A fitted model's guesses for materials that may not exist (not simulated directly).

* cadmium metasilicate (space group R3c): ML-r²SCANh ε(0) 17
* palladium monosilicide/AlGaN2 (000-1) metal-semiconductor junction: ML-r²SCAN with HSE06 band edges (remark: this method failed a lab check) n-type Schottky barrier 1.9 eV
* Sc2Ta3Ge3C4 (space group C2/c): ML-PBEsol + SOC ρ(300 K) 37 μΩ·cm
* PdY2Sb2 (space group R3m): ML-r²SCAN predicted band-gap energy 0.0 eV
* aluminum antimonide/aluminum antimonide heterojunction, coherently strained to (001)-oriented Al0.875Ga0.125Sb: ML-HSE06 + SOC (remark: this method failed a lab check) electron barrier from the first layer into the second layer 0.0 eV
* GaAs0.9375P0.0625/In0.3125Al0.5Ga0.1875P on GaAs(001): ML-HSE06 + SOC (remark: this method failed a lab check) hole barrier from the first layer into the second layer 0.7 eV
* Bi3Pt in contact with a-ZrO2, interfacial oxygen 7 nm⁻²: ML-r²SCAN (remark: a learned potential made the glass) unrelaxed W_sep 2.3 J m⁻²
* barium oxide (100) on indium phosphide (110): ML-r²SCAN+rVV10 with HSE06 band edges hole barrier from the film into the substrate -1.0 eV